Machine-learning estimates, not calculations

1. beta-Ga2O3 (C2/m), Fe at a site normally held by Ga adjacent to a single Be interstitial: ML-estimated HSE06 binding energy (positive if they attract) (Fermi level at mid-gap) 0.01 eV